CrZn3 [Cmcm, orthorhombic] was studied in ML-r2SCAN, where its bulk modulus equals 96 GPa.
Within ML-HSE06, K2OsNF5 [Pnma, orthorhombic] is found to have a predicted band gap of 3.23 eV.
Sc9In4Sb3S24 [P1, triclinic] was studied in ML-GW (G₀W₀@r2SCAN), where its predicted band gap equals 2.43 eV.
Ba2Si2Te5 [Pna21, orthorhombic] was studied in ML-r2SCAN+rVV10, where its predicted band gap equals 1.64 eV.
monolayer MoS2 on VSe2 was studied in ML-r2SCAN+rVV10, where its unrelaxed work of separation equals 0.31 J/m².
Within ML-r2SCAN, the (02-1) surface of Rb6SnMgGa4S12 [P-1, triclinic] is found to have a surface energy of 0.25 J/m².
Nb2O5 (niobium(V) oxide) [Cmcm, orthorhombic] was studied in ML-HSE06, where its electronic permittivity equals 4.08.
The (001) surface of Cs12Ge4S3O9 [C2/m, monoclinic] was studied in ML-r2SCAN, where its ionization potential equals 2.10 eV.
Within an ML model of a dielectric-dependent hybrid with spin–orbit coupling, the SrHfO3/KTaO3 heterojunction, coherently strained to (001)-oriented K0.5Ag0.5NbO3 (remark: this method failed a lab check) is found to have an electron barrier from the first layer into the second of -2.37 eV.
Within ML-r2SCAN+rVV10, amorphous Al58B42 oxide (remark: a learned potential made the glass) is found to have a Young's modulus of 104 GPa.
Sr4AsNTe [Cmcm, orthorhombic] was studied in ML-HSE06, where its electronic permittivity equals 6.45.
Within ML-HSE06, RaTb14Si7Se7O29 [Pbcm, orthorhombic] (remark: 4f levels left out) is found to have a predicted band gap of 3.59 eV.